ML-r²SCAN predicts that a (110) slab of Cs2CuNbSe4 in Imm2, No. 44 has a VBM depth below vacuum of 4.2 eV.

ML-r²SCAN+rVV10 gives a (10-14) slab of SnScTe3 in R-3, No. 148 a VBM depth below vacuum of 5.2 eV.

ML-r²SCAN+U predicts that a (0001) slab of CuMg30InV16O72 in P3, No. 143 has a VBM depth below vacuum of 5.1 eV.

ML-r²SCAN gives a (100) slab of LiErF4 in I4_1/amd, No. 141 (remark: 4f levels left out) a VBM depth below vacuum of 9.1 eV.

ML-r²SCAN+rVV10 gives a (100) slab of Bi2TeS2 in Pnma, No. 62 a VBM depth below vacuum of 5.5 eV.

ML-r²SCAN predicts that a (10-10) slab of LiAgZrF6 in P-31c, No. 163 has a VBM depth below vacuum of 6.3 eV.

ML-r²SCAN predicts that a (001) slab of KGaC2O6 in C2, No. 5 has a VBM depth below vacuum of 4.8 eV.

ML-r²SCAN+rVV10 predicts that a (100) slab of GeTe in Cmc2_1, No. 36 has a VBM depth below vacuum of 4.7 eV.

ML-r²SCAN+rVV10 predicts that the (11-1) surface of NaTi2H6CNO4 in P-1 has a VBM depth below vacuum of 5.8 eV.

ML-r²SCAN gives a (010) slab of VSiO3N in Ima2, No. 46 a VBM depth below vacuum of 7.3 eV.

ML-r²SCAN gives the (110) surface of NaScO2 in C2/c a VBM depth below vacuum of 4.5 eV.

ML-r²SCAN+rVV10 predicts that a (201) slab of SO2 in P4_2/mbc, No. 135 has a VBM depth below vacuum of 8.0 eV.